Crystal	Space group	Functional	Long-wavelength index of refraction
Cd(H2PO2)2	P21/c	ML-r2SCAN+rVV10 shifted to the HSE06 gap	1.66